ML-DFT-r2SCAN predicts that Sn₂O₄Br (R-3m) has an interband ε2 (0.75 eV) of 1.2.